Estimates, from a fitted model

The ML-estimated longitudinal sound speed of LiBMoO5 is on the order of 4.00 km/s.